These notes report only estimates from a machine-learned model of what the named methods would give, not calculations or measurements. Some random noise has been added.

With exchange and correlation described by surrogate r2SCAN, the minimum segregation energy (interface minus semiconductor interior, at the most favourable site) for interstitial fluorine at the interface of HfOs on Si(110) (remark: an idealized interface) is -1.51 eV.
What does surrogate r2SCAN give for the interface segregation energy (referenced to the dopant inside the semiconductor, negative if the best interface site attracts it) of magnesium on the Si sublattice at the plane of contact between VSi$_{2}$ (CrSi2 type) and Si(110) (remark: an idealized interface)? -2.6 eV.
Note that the surrogate r²SCAN+rVV10 interfacial work of separation (both surfaces relaxed, impurity retained by the one that binds it more strongly) for W(110) in contact with Mo-terminated Mo$_{2}$B(001) (CuAl2 type) across an interface containing chromium at 4.9 atoms per nm² (remark: this method has passed no lab check, and failed one on pairs that react) is 5.0 J m-2.
The surrogate r2SCAN work of separation for an interface holding 1.1e15 boron atoms per square centimetre between In(101) and RhSi(110) (FeSi type) (remark: not checked against measurements) is 1.1 J m-2.
The predicted interfacial work of separation for the interface between NiAl(110) and K-terminated KMgF$_{3}$(001) (cubic perovskite type) containing 5.3e14 atoms/cm² of oxygen (remark: this method failed a lab check: a work of adhesion's change between two substrates), using surrogate r²SCAN+rVV10, is about 0.5 J m-2.
